Neural-network predictions (not calculations)

ML-r2SCAN+rVV10 run on NiSO3·5H2O (P1) finished: bulk modulus B = 36.9 GPa
ML-HSE06 hybrid DFT run on Mg2Ge3O8 (C2/m), Cr_Mg (remark: further charges may be stable) finished: (+/0) charge transition level above the VBM = 3.69 eV
ML-r2SCAN+rVV10 run on amorphous In0.19Sb0.31Se0.5 (remark: a learned potential made the glass) finished: E-modulus = 27.6 GPa
ML-r2SCAN with hybrid band edges run on film of amorphous Nd0.9Al0.1O1.5 on AlGaAs2 (remark: a learned potential made the glass; this method failed a lab check; 4f levels left out) finished: conduction-band offset ΔEc (Nd0.9Al0.1O1.5 minus AlGaAs2) = 1.25 eV
ML-r2SCAN meta-GGA run on Cr4ZrN5 (I-42m), neutral V_N, N-rich chemical potentials finished: ΔEf = 1.69 eV
ML-r2SCAN+rVV10 run on P6_3/mmc Nb2AlC (0001)/P6_3/mmc GaS (0001) junction (remark: this method failed a lab check) finished: ideal work of separation = 1.90 J m⁻²
ML-r2SCAN meta-GGA run on crystalline Ti3VN4/amorphous ZrO2 interface (remark: a learned potential made the glass) finished: unrelaxed Wad = 1.91 J m⁻²
ML-HSE06 with spin–orbit coupling run on In0.9375Ga0.0625As0.5625P0.4375–In0.5625Al0.4375As heterointerface, strained to Al0.875Ga0.125Sb (001) (remark: this method failed a lab check) finished: conduction-band edge of In0.5625Al0.4375As above that of In0.9375Ga0.0625As0.5625P0.4375 = 0.35 eV
ML-r2SCAN meta-GGA run on largely disordered BeTi/amorphous SiO2 interface (remark: a learned potential made the glass) finished: unrelaxed Wad = 3.44 J m⁻²
ML-r2SCAN+U run on AgFe(CrO4)2 (C2/m), temp. 300 K finished: isotope-pure lattice thermal conductivity (LTC) = 1.52 W/m·K
ML-HSE06 hybrid DFT run on Nb2CdO6 (P2/m) finished: predicted Eg = 4.27 eV
ML-DD-r2SCANH with spin-orbit coupling run on Y2Mg4Cd2Te4O5 (R-3m) finished: predicted Eg = 1.86 eV